Estimated by a model fitted to DFT

Al2O3 (R-3c), Sb_int [+3], corundum / ML-predicted HSE06 / migration barrier 3.15 eV
diamond-cubic Ge (Fd-3m), F occupying one Ge site as a nearest neighbour of the Al_Ge substitutional defect / surrogate HSE06 (remark: shallow levels aren't counted) / thermodynamic +2/+1 level above the valence band 0.23 eV
4H-SiC, F on Si's site next to S on C's site / ML-estimated HSE06 / fixed-charge binding energy for F_Si(-1) + S_C(+2) → F_Si–S_C(+1) 3.42 eV
zinc-blende ZnS, magnesium substituting for zinc beside germanium replacing a zinc atom / ML-predicted HSE06 / neutral binding energy 0.15 eV
monoclinic HfO2 (P21/c), 1NN complex of Ni on the Hf sublattice with C occupying one O site / ML-estimated HSE06 / complex binding energy, C_O(+1) + Ni_Hf(-2) → C_O–Ni_Hf(-1) 2.19 eV
rutile GeO2, C_O-V_O pair / ML-estimated HSE06 (remark: shallow levels aren't counted) / energy of the 0/-2 transition below the conduction band bottom 0.29 eV
h-BN (P63/mmc), Mg replacing a B atom beside substitutional Cl on the N sublattice / ML-predicted HSE06 (remark: shallow levels aren't counted) / ε(+1/0) − E_V 4.73 eV
β-Ga2O3, zirconium atom occupying a gallium site beside yttrium at a gallium site / surrogate HSE06 / binding energy with the Fermi level at mid-gap 0.07 eV
ZnO (P6_3mc, no. 186), vanadium interstitial migration, wurtzite, q=+4 / surrogate hybrid DFT (HSE06) / migration barrier 1.47 eV
ZrO2, +3 state of Cl on interstitial sites, monoclinic / ML-estimated r2SCAN / energy barrier for diffusion (excluding formation) 2.11 eV
MgO (Fm-3m), C-on-Mg substitution adjacent to a single Sc atom replacing Mg / surrogate HSE06 / charge-conserving binding energy for C_Mg(-2) + Sc_Mg(0) → C_Mg–Sc_Mg(-2) 2.21 eV
BAs, Be interstitial in charge state 0, zinc-blende / ML-r2SCAN / kinetic barrier to long-range diffusion 1.04 eV
zinc-blende InP (F-43m), substitutional Cl on the P sublattice beside As replacing an In atom / surrogate HSE06 (remark: shallow levels aren't counted) / +2/+1 thermodynamic level below the CBM 0.28 eV
ZrSiO4 (I41/amd), nearest-neighbour pair of one Mg atom in place of a host Si atom and one Sn atom in place of a host Si atom / estimated HSE06 / neutral complex dissociation energy 0.32 eV
sinoite (Si2N2O), C_O substitution next to W on the Si site / surrogate HSE06 (remark: shallow levels aren't counted) / distance of the +2/+1 level below the conduction band 5.89 eV
GaN (P63mc), migration of interstitial Mn, wurtzite, charge +4 / estimated r2SCAN / migration energy 2 eV
wurtzite AlN (P63mc), Al interstitial directly beside substitutional Si on the Al site / ML-estimated HSE06 (remark: shallow levels aren't counted) / +4/+2 ionization level above the VBM 2.6 eV
bixbyite In2O3, interstitial Cl with the O monovacancy as its nearest neighbour / estimated HSE06 / fixed-charge binding energy for v_O(+2) + Cl_i(+1) → v_O–Cl_i(+3) -0.42 eV
hexagonal La2O3, Ga substituting for La directly beside W on the La sublattice / estimated HSE06 / binding energy (attraction positive) for Ga_La(0) + W_La(+3) → Ga_La–W_La(+3) 0.56 eV
C (Fd-3m), N atom at an interstitial site beside Ge in place of one C atom / surrogate HSE06 / binding energy associated with Ge_C(0) + N_i(0) → Ge_C–N_i(0) 0.1 eV
zinc-blende SiGe (F-43m), V_Si defect paired with interstitial C at nearest-neighbour distance, an ordered alloy / ML-HSE06 / E_B (neutral) 2.43 eV
NiSi2 (Fm-3m), I_Ni–V_Ni pair, fluorite-type / estimated r2SCAN / energy barrier for diffusion (excluding formation) 3.26 eV
hafnon, HfSiO4, Cl_O-Lu_Hf pair / ML-HSE06 / fixed-charge binding energy for Cl_O(+2) + Lu_Hf(0) → Cl_O–Lu_Hf(+2) 0.79 eV
Y2O3 (Ia-3), Sc atom at an interstitial site with charge +1, bixbyite / ML-predicted r2SCAN / kinetic barrier to long-range diffusion 1.64 eV